Machine-learning estimates for possibly hypothetical materials (not first-principles results):

ML-DFT-r2SCAN run on platinum monosilicide(101̄0) slab in P6₃/mmc, hexagonal finished: direction-averaged surface stress (tensile positive) = -0.16 N/m
ML-r²SCAN+rVV10 run on ORa₃Sn(111) slab in Pm3̄m, cubic finished: direction-averaged surface stress (tensile positive) = 0.07 N/m
ML-DFT-r2SCAN run on KNaPdF6 in P312, (0001) surface finished: direction-averaged surface stress (tensile positive) = -0.52 N/m
ML-DFT-r2SCAN run on PdRh₄Y₅(101) slab in P4/mmm, tetragonal finished: direction-averaged surface stress (tensile positive) = 1.73 N/m
ML-DFT-r2SCAN run on Sc₂Se(010) slab in Pnnm, orthorhombic finished: direction-averaged surface stress (tensile positive) = 0.62 N/m
ML-DFT-r2SCAN run on SrFe2Sn2 in P4/nmm, (110) surface finished: direction-averaged surface stress (tensile positive) = 0.70 N/m
ML-DFT-r2SCAN run on NiO₂Tl(112̄0) slab in P6₃/mmc, hexagonal finished: direction-averaged surface stress (tensile positive) = 0.91 N/m
ML-DFT-r2SCAN run on IrRh₄Sr(100) slab in Pmma, orthorhombic finished: direction-averaged surface stress (tensile positive) = 1.47 N/m
ML-DFT-r2SCAN run on Ge₃Hf₂SiTb(100) slab in Imm2, orthorhombic finished: direction-averaged surface stress (tensile positive) = 1.80 N/m
ML-r²SCAN+rVV10 run on RbPO2S in P-1, (001) surface finished: direction-averaged surface stress (tensile positive) = 0.15 N/m
ML-r²SCAN+U run on Ba₃Mn₂O₉Po(011̄2) slab in R3̄m, rhombohedral finished: direction-averaged surface stress (tensile positive) = 0.53 N/m
ML-DFT-r2SCAN run on Ba₂Na₅S₆Y(100) slab in C2/m, monoclinic finished: direction-averaged surface stress (tensile positive) = 0.25 N/m
ML-DFT-r2SCAN run on MnO₈RuSr₄(001) slab in P4/mmm, tetragonal finished: direction-averaged surface stress (tensile positive) = 1.58 N/m
ML-DFT-r2SCAN run on In₂La₄O(001) slab in I4/mmm, tetragonal finished: direction-averaged surface stress (tensile positive) = 0.83 N/m
ML-DFT-r2SCAN run on YScRhSi2 in I-4m2, (112) surface finished: direction-averaged surface stress (tensile positive) = 1.30 N/m
ML-DFT-r2SCAN run on CaRu₂Zn₃(112̄2) slab in P6/mmm, hexagonal finished: direction-averaged surface stress (tensile positive) = 1.09 N/m